Estimates for ideal, clean interfaces

lithium orthotantalate (001) covered by NdCd(100) by estimated r2SCAN+rVV10 (remark: this method failed a lab check: work of separation) → work of separation 1.27 J/m²
AgMg(110)/yttrium fluoride (001) (β-YF3 type) by estimated r2SCAN+rVV10 (remark: this method failed a lab check: a work of adhesion's change between two substrates) → work of separation 0.68 J/m²
YbIn(100) covered by bismuth iridate (100) by estimated r2SCAN+rVV10 → work of separation 3.14 J/m²
silver(111) covered by fcc cobalt(111) by estimated r2SCAN+rVV10 → work of separation 2.69 J/m²
Pm-3m MgAu(110) on R-3c Fe2O3(10-11) by estimated r2SCAN+rVV10 (remark: this method failed a lab check: work of separation) → work of separation 2.23 J/m²
indium phosphide (110) covered by Zr3AlN(021) by estimated r2SCAN+rVV10 (remark: this method failed a lab check: work of separation) → work of separation 2.52 J/m²
zinc chloride (010) covered by copper aluminum disulfide (110) by estimated r2SCAN+rVV10 → work of separation 0.64 J/m²
P63/mmc Re(10-10) on P63/mmc Os(10-11) by estimated r2SCAN+rVV10 → work of separation 6.23 J/m²
CuBS2(103) covered by silver(111) by estimated r2SCAN+rVV10 (remark: this method failed a lab check: work of separation) → work of separation 0.93 J/m²
disilicon dinitride oxide (110) covered by Ta2Se3(10-1) by estimated r2SCAN+rVV10 (remark: this method failed a lab check: work of separation) → work of separation 0.56 J/m²
Im-3m Nb(110) on I4/mcm Ba3TiS5(001) by estimated r2SCAN+rVV10 (remark: this method failed a lab check: work of separation) → work of separation 1.3 J/m²
tetragonal yttrium disilicide (103) covered by ZrMo2(111) by estimated r2SCAN+rVV10 → work of separation 3.99 J/m²
I-42m V3S(101) on Cmcm ScGe(001) by estimated r2SCAN+rVV10 → work of separation 2.83 J/m²
titanium diboride (10-11) covered by tantalum disilicide (0001) by estimated r2SCAN+rVV10 → work of separation 4.08 J/m²
Ti2InN(0001) covered by LaMg(100) by estimated r2SCAN+rVV10 → work of separation 2.38 J/m²
Nb5Te4(110) covered by Mo5Ge3(101) by estimated r2SCAN+rVV10 → work of separation 1.9 J/m²
Zr5Te4(110) covered by AlB2-type yttrium disilicide (10-10) by estimated r2SCAN+rVV10 → work of separation 1.2 J/m²
OsAl2(001) covered by hafnium carbide (100) by estimated r2SCAN+rVV10 (remark: this method failed a lab check: work of separation) → work of separation 4.27 J/m²
I4/mmm NbPd3(001) on R-3m PdCoO2(01-15) by estimated r2SCAN+rVV10 → work of separation 3.99 J/m²
Fm-3m HgF2(111) on Fd-3m Lu2Sn2O7(110) by estimated r2SCAN+rVV10 → work of separation 1.08 J/m²
Im-3m Mo(100) on Fm-3m KH(110) by estimated r2SCAN+rVV10 (remark: this method failed a lab check: work of separation) → work of separation 1.12 J/m²
tellurium trioxide (0001) covered by ZrIr3(111) by estimated r2SCAN+rVV10 (remark: this method failed a lab check: work of separation) → work of separation 4.51 J/m²
NbPd3(001) covered by V8N(100) by estimated r2SCAN+rVV10 → work of separation 5.18 J/m²
NaInS2(10-14) covered by tetragonal barium titanate (110) by estimated r2SCAN+rVV10 → work of separation 0.66 J/m²